Task: estimate the ML-r2SCAN meta-GGA result for a neutral vacant Al site (Va_Al) in ordered Sc₁.₅Al₀.₅N (P6₃/mmc, #194) (Al-rich).
Answer: formation energy 2.20 eV

Q: What does ML-r2SCAN meta-GGA give for a neutral vacant Al site (Va_Al) in Sr₂Al₆O₁₁ (Pnnm, #58) (Al-rich)?
A: The formation energy is 12.21 eV.

Task: estimate the ML-r2SCAN meta-GGA result for a neutral vacant Si site (Va_Si) in Sc₂MnSi₂ (C2/m, #12) (Si-rich).
Answer: formation energy 3.01 eV

Q: What does ML-r2SCAN meta-GGA give for a neutral Fe vacancy in Fe13Ge3 (Pm-3m) (Fe-rich)?
A: The formation energy is 0.79 eV.